Properties predicted by machine learning for possibly hypothetical materials (not calculations)

Within ML-r²SCAN+rVV10, the LiTaO3(11−20)/K(110) interface (remark: this method failed a lab check) is found to have a work of separation of 0.67 J/m².
Within ML-RPBE, the (10-10) surface of Nb5Ge4 [P63/mcm] is found to have an adsorption energy of O by RPBE of -1.72 eV.